Surrogate-model predictions

ML-r²SCAN run on tetragonal MnLaSbO (P4/nmm), calculated at 300 K finished: lattice thermal conductivity in 100 nm grains = 4.08 W/(m K)
ML-r²SCAN run on hexagonal In2SrP2 (P6_3/mmc), calculated at 300 K finished: lattice thermal conductivity in 100 nm grains = 4.18 W/(m K)
ML-r²SCAN run on FeMoO4Cl (P21/c), at 300 K finished: lattice thermal conductivity in 100 nm grains = 1.67 W/(m K)
ML-r²SCAN run on monoclinic La6Si9C3Cl2O33 (P2_1), calculated at 300 K finished: lattice thermal conductivity in 100 nm grains = 1.14 W/(m K)
ML-r²SCAN run on orthorhombic IrTbO3 (Pnma), calculated at 300 K finished: lattice thermal conductivity in 100 nm grains = 4.7 W/(m K)
ML-r²SCAN run on monoclinic La2NaPO6 (P2_1/c), calculated at 300 K finished: lattice thermal conductivity in 100 nm grains = 2.09 W/(m K)
ML-r2SCAN+U run on tetragonal Sc2NiO4 (P4_122), calculated at 300 K finished: lattice thermal conductivity in 100 nm grains = 7.3 W/(m K)
ML-r²SCAN run on monoclinic Sc4YLa3O12 (Pm), calculated at 300 K finished: lattice thermal conductivity in 100 nm grains = 2.59 W/(m K)
ML-r²SCAN run on cubic MgHf7S8O11 (P2_13), calculated at 300 K finished: lattice thermal conductivity in 100 nm grains = 2.20 W/(m K)
ML-r²SCAN run on monoclinic Co2Er4O7 (C2/m), calculated at 300 K finished: lattice thermal conductivity in 100 nm grains = 3.06 W/(m K)
ML-r²SCAN run on MgZnSe2 (P-4m2), at 300 K finished: lattice thermal conductivity in 100 nm grains = 7.2 W/(m K)
ML-r²SCAN run on monoclinic Bi2Ba2Si4O13 (C2/c), calculated at 300 K finished: lattice thermal conductivity in 100 nm grains = 1.18 W/(m K)